According to ML-r2SCAN, amorphous SiAsS (atomic ratio Si:As:S = 28:16:56) (remark: a learned potential made the glass) has a static dielectric constant ε_0 of 5.65.
At the ML-r2SCAN level, amorphous Si20.3Ba16.3Mg3.2O60.2 (remark: a learned potential made the glass) shows a static dielectric constant ε_0 of 10.0.